Surrogate-model predictions

Calculations on lanthanum lutetium oxide (100) grown on calcium zirconate (100) with ML-estimated r2SCAN+rVV10 yield an interface separation energy of 3 J m-2.
Calculations on YPt2(111) grown on strontium orthovanadate (0001) with ML-estimated r2SCAN+rVV10 (remark: this method failed a lab check: work of separation) yield an interface separation energy of 2.2 J m-2.
Calculations on zinc gallate (110) grown on lanthanum lutetium oxide (100) with ML-estimated r2SCAN+rVV10 yield an interface separation energy of 2.6 J m-2.
With ML-estimated r2SCAN+rVV10, we obtain for titanium monoboride (001) grown on tantalum carbide (100) an interface separation energy of 4.2 J m-2.
With ML-estimated r2SCAN+rVV10, we obtain for iron(II,III) oxide (100) grown on MnIr(110) an interface separation energy of 2.7 J m-2.
With ML-estimated r2SCAN+rVV10, we obtain for copper(100) grown on Pd16S7(110) an interface separation energy of 3 J m-2.
Calculations on zirconium(0001) in contact with quartz-structured germanium dioxide (0001) with ML-estimated r2SCAN+rVV10 (remark: this method failed a lab check: a work of adhesion's change between two substrates) yield a work of interfacial separation per unit area of 2.1 J m-2.
Calculations on rhombohedral alumina(01-12) grown on beryllium oxide (10-10) with ML-estimated r2SCAN+rVV10 yield an interface separation energy of 1.2 J m-2.
Calculations on indium(101) grown on silver subfluoride (10-10) with ML-estimated r2SCAN+rVV10 yield an interface separation energy of 1.5 J m-2.
Calculations on copper disulfide (110) grown on lanthanum yttrium oxide (100) with ML-estimated r2SCAN+rVV10 (remark: this method failed a lab check: work of separation) yield an interface separation energy of 1.2 J m-2.
Calculations on Ti5Te4(110) grown on tetragonal zirconia(100) with ML-estimated r2SCAN+rVV10 (remark: this method failed a lab check: work of separation) yield an interface separation energy of 1 J m-2.
Calculations on molybdenum trioxide (100) grown on sodium azide (01-12) with ML-estimated r2SCAN+rVV10 yield an interface separation energy of 0.4 J m-2.
Calculations on palladium monosilicide (111) grown on gold(111) with ML-estimated r2SCAN+rVV10 yield an interface separation energy of 2.3 J m-2.
Calculations on P6/mmm BaAg5(11-21) on Fm-3m Xe(111) with ML-estimated r2SCAN+rVV10 (remark: this method failed a lab check: work of separation) yield an interface separation energy of 0.2 J m-2.
With ML-estimated r2SCAN+rVV10, we obtain for HfMo2(100) grown on HfW2(100) an interface separation energy of 7.3 J m-2.
With ML-estimated r2SCAN+rVV10, we obtain for CoPt(101) grown on hafnium(0001) an interface separation energy of 5.1 J m-2.